Machine-learning estimates, not calculations

Q: What does ML-HSE give for Fe on Mo's site next to Ta on Mo's site in 2H-MoS2 in P63/mmc?
A: The complex binding energy (neutral defects, positive means attraction) is -0.11 eV.

Q: What does estimated HSE give for Li substituting for Hf complexed with an O vacancy in hafnium(IV) oxide in Pca21?
A: The complex binding energy ((Li_{Hf}-V_{O}) (q = +1) formed from Li_{Hf} (q = -1) + V_{O} (q = +2), positive means attraction) is 1.76 eV.

Task: estimate the surrogate HSE result for a Cr interstitial complexed with a Na interstitial in quartz (silicon(IV) oxide) in P3221 (remark: shallow levels aren't counted).
Answer: transition level ε(2+/+) measured from the VBM 3.46 eV

Q: What does ML-predicted HSE give for Ca substituting for Al complexed with Se substituting for O in alpha-aluminum(III) oxide?
A: The complex binding energy (neutral defects, positive means attraction) is 1.9 eV.

Q: What does ML-predicted r²SCAN give for C migration by the interstitial mechanism in Si3N4 in P63/m (β-phase, charge 0)?
A: The migration barrier is 1.11 eV.

Q: What does surrogate HSE give for W migration by the interstitial mechanism in GeO2 in P3121 (α-quartz, charge +1)?
A: The migration barrier is 1.37 eV.

Task: estimate the estimated r²SCAN result for Sb migration by the interstitial mechanism in ZnTe in F-43m (zinc-blende, charge 0).
Answer: migration barrier 0.57 eV

Q: What does surrogate HSE give for B substituting for In complexed with a F interstitial in bixbyite diindium trioxide in Ia-3?
A: The complex binding energy ((B_{In}-F_{i}) (q = -1) formed from B_{In} (q = 0) + F_{i} (q = -1), positive means attraction) is 0.33 eV.

Q: What does surrogate HSE give for Si on Zr's site next to Sn on Zr's site in monoclinic ZrO2 in P21/c?
A: The complex binding energy (n-type limit, E_F = E_c, positive means attraction) is -0.18 eV.

Task: estimate the estimated r²SCAN result for Co migration by the vacancy mechanism in Si in Fd-3m (diamond-cubic, on Si's site, paired with a vacancy of Si, charge -1).
Answer: migration barrier 1.42 eV

Task: estimate the ML-predicted HSE result for C on the Si site complexed with a Co interstitial in zincblende carborundum.
Answer: complex binding energy ((C_{Si}-Co_{i}) (q = +2) formed from C_{Si} (q = 0) + Co_{i} (q = +2), positive means attraction) 1.24 eV

Q: What does estimated HSE give for a Ni interstitial complexed with an O interstitial in cubic boron monoarsenide?
A: The complex binding energy ((Ni_{i}-O_{i}) (q = 0) formed from Ni_{i} (q = 0) + O_{i} (q = 0), positive means attraction) is 0.34 eV.

Q: What does ML-predicted HSE give for a substitutional O impurity complexed with a Cu interstitial in carbon in Fd-3m?
A: The complex binding energy (neutral defects, positive means attraction) is 3.38 eV.

Q: What does surrogate HSE give for B substituting for Ga complexed with a P vacancy in gallium monophosphide?
A: The complex binding energy (neutral defects, positive means attraction) is 0.27 eV.

Task: estimate the ML-predicted HSE result for a B vacancy complexed with a Li interstitial in h-boron nitride in P63/mmc.
Answer: complex binding energy ((V_{B}-Li_{i}) (q = 0) formed from V_{B} (q = -1) + Li_{i} (q = +1), positive means attraction) 2.75 eV

Q: What does surrogate HSE give for a vacancy of Zr next to a vacancy of Zr in HfZrO4 in Pc (an ordered alloy) (remark: shallow levels aren't counted)?
A: The transition level ε(-/2-) measured from the VBM is 1.57 eV.